Values estimated by a neural network for possibly hypothetical materials (not calculations)

| formula | space group | system | functional | remark | IP [eV] |
|---|---|---|---|---|---|
| B$_2$CdO$_4$ | #173 | (11$\bar{2}$0) facet, from the bulk band edges | ML-r2SCAN | - | 7.17 |
| CsPt$_2$Se$_3$ | #166 | (0001) facet, from the bulk band edges | ML-HSE06 | - | 3.50 |
| ordered Zr$_{0.5}$Ti$_{0.5}$O$_2$ | #88 | (112) facet, from the bulk band edges | ML-r2SCAN | - | 7.58 |
| Cr$_2$WO$_6$ | #136 | (101) facet, from the bulk band edges | ML-HSE06 | - | 6.85 |
| SrZrO$_3$ | #221 | (110) facet, from the bulk band edges | ML-r2SCAN | - | 6.25 |
| MgSeO$_4$ | #64 | (131) facet, from the bulk band edges | ML-HSE06 | - | 9.64 |
| ScIn$_3$Se$_6$ | #11 | (10$\bar{1}$) facet, from the bulk band edges | ML-r2SCAN | - | 5.76 |
| Ba$_2$FeF$_6$ | #139 | (107) facet, from the bulk band edges | ML-r²SCAN+U | - | 4.75 |
| CsPrMnTe$_3$ | #63 | (010) facet, from the bulk band edges | ML-r²SCAN+rVV10 | 4f levels left out | 3.20 |
| Y$_2$SiO$_5$ | #15 | (20$\bar{1}$) facet, from the bulk band edges | ML-r2SCAN | - | 6.79 |
| KH$_3$Se$_2$O$_8$ | #14 | (10$\bar{3}$) facet, from the bulk band edges | ML-HSE06 | - | 9.21 |
| AgZn$_2$AlTe$_4$ | #121 | (101) facet, from the bulk band edges | ML-r²SCAN+rVV10 | - | 5.33 |
| Sr3In2O6 | I4/mmm | (001) surface, from the bulk band edges | ML-HSE06 | - | 5.23 |
| LiInN | #164 | (0001) facet, from the bulk band edges | ML-r2SCAN | - | 3.22 |
| PaGeO$_4$F | #12 | (11$\bar{2}$) facet, from the bulk band edges | ML-r²SCAN+rVV10 | - | 8.27 |
| Al2Zr2O7 | Cmc21 | (010) surface, from the bulk band edges | ML-HSE06 | - | 8.71 |
| NiCO$_3$·5H$_2$O | #1 | (1$\bar{1}$0) facet, from the bulk band edges | ML-r²SCAN+rVV10 | - | 5.82 |
| SrAl$_2$GeO$_3$N$_2$ | #19 | (001) facet, from the bulk band edges | ML-r2SCAN | - | 5.41 |
| La3Cd9Te3As11 | I213 | (332) surface, from the bulk band edges | ML-HSE06 | - | 4.96 |
| CaSn4O5 | I4/mmm | (110) surface, from the bulk band edges | ML-r²SCAN+rVV10 | - | 4.33 |
| ScTaO4 | C2/m | (001) surface, from the bulk band edges | ML-HSE06 | - | 7.93 |
| C$_6$H$_{14}$N$_8$NiO$_2$ | #14 | (010) facet, from the bulk band edges | ML-HSE06 | - | 5.96 |
| P-Cu$_2$MoS$_4$ | - | (101) facet, from the bulk band edges | ML-HSE06 | - | 6.14 |
| SrGa$_2$Se$_4$ | #66 | (111) facet, from the bulk band edges | ML-HSE06 | - | 6.31 |
| BaGa$_4$O$_7$ | #149 | (2$\bar{1}$$\bar{1}$2) facet, from the bulk band edges | ML-r2SCAN | - | 7.07 |
| K$_3$Y$_3$SnS$_8$ | #166 | (01$\bar{1}$5) facet, from the bulk band edges | ML-r²SCAN+rVV10 | - | 5.35 |
| (0 1 0) InMnAgSe3 surface | Cm, No. 8 | from the bulk band edges | ML-HSE06 | - | 5.96 |
| CoAl$_2$Se$_4$ | #82 | (001) facet, from the bulk band edges | ML-HSE06 | - | 7.48 |
| CsBa2Sr2CeF13(22-1) surface | #12 | from the bulk band edges | ML-HSE06 | - | 8.99 |
| WF$_3$ | #167 | (01$\bar{1}$2) facet, from the bulk band edges | ML-HSE06 | - | 6.35 |
| MnO | #186 | (10$\bar{1}$0) facet, from the bulk band edges | ML-r2SCAN | - | 4.59 |
| BaSF6 | C2 | (310) surface, from the bulk band edges | ML-HSE06 | - | 8.19 |